According to ML-r2SCAN, Zr3PdRh2 (R-3c) has an imaginary part of the interband dielectric function at 0.75 eV of 48.0.
At the ML-r²SCAN+rVV10 level, Ca2SeZnTc (P21/m) shows an imaginary part of the interband dielectric function at 0.75 eV of 11.0.
At the ML-r2SCAN level, Hf4MgCuIn2 (R-3m) shows an imaginary part of the interband dielectric function at 0.75 eV of 38.8.
At the ML-r2SCAN level, Zr2Au2Se (P4/mbm) shows an imaginary part of the interband dielectric function at 0.75 eV of 36.0.
According to ML-r2SCAN, GeTiAuSn (P4mm) has an imaginary part of the interband dielectric function at 0.75 eV of 43.4.
At the ML-r2SCAN level, Mg6Ru5Ni (Immm) shows an imaginary part of the interband dielectric function at 0.75 eV of 49.8.
At the ML-r2SCAN level, LaCuAl3 (I4mm) shows an imaginary part of the interband dielectric function at 0.75 eV of 37.5.
At the ML-r2SCAN level, Hf2PtAl3 (P63/mmc) shows an imaginary part of the interband dielectric function at 0.75 eV of 38.1.
According to ML-r2SCAN, CaMgNi4 (F-43m) has an imaginary part of the interband dielectric function at 0.75 eV of 61.
According to ML-r2SCAN, TiGa15Pd3Pt2 (Pbcn) has an imaginary part of the interband dielectric function at 0.75 eV of 54.
At the ML-r2SCAN level, Nb6Zn20Ag8Mo3 (R-3m) shows an imaginary part of the interband dielectric function at 0.75 eV of 51.
At the ML-r2SCAN level, TaMoNi (P4/nmm) shows an imaginary part of the interband dielectric function at 0.75 eV of 37.2.
According to ML-r2SCAN, LaPd3Te4 (Pm-3n) has an imaginary part of the interband dielectric function at 0.75 eV of 18.1.
According to ML-r2SCAN, HfPd4P2 (P42/mnm) has an imaginary part of the interband dielectric function at 0.75 eV of 50.4.
According to ML-r2SCAN, HfZrCu (P4/nmm) has an imaginary part of the interband dielectric function at 0.75 eV of 47.1.
According to ML-r2SCAN, IrPd2Ga2 (P-42m) has an imaginary part of the interband dielectric function at 0.75 eV of 30.3.
According to ML-r²SCAN+rVV10, BaCu2TeSe4 (I222) has an imaginary part of the interband dielectric function at 0.75 eV of 8.0.
According to ML-r2SCAN, HfNi3B (Pm-3m) has an imaginary part of the interband dielectric function at 0.75 eV of 37.0.
At the ML-r2SCAN level, Y4Pd2Ni5 (P2/m) shows an imaginary part of the interband dielectric function at 0.75 eV of 45.5.
At the ML-r2SCAN level, ScV2SiC (P4/mmm) shows an imaginary part of the interband dielectric function at 0.75 eV of 33.5.
According to ML-r2SCAN, Ta3Mn3Rh2 (R32) has an imaginary part of the interband dielectric function at 0.75 eV of 56.
At the ML-r2SCAN level, HoCo2Si2 (I4/mmm) shows an imaginary part of the interband dielectric function at 0.75 eV of 40.4.
At the ML-r2SCAN level, EuIr2Si2 (I4/mmm) shows an imaginary part of the interband dielectric function at 0.75 eV of 33.9.
At the ML-r2SCAN level, CaGaIr2O3 (Amm2) shows an imaginary part of the interband dielectric function at 0.75 eV of 11.8.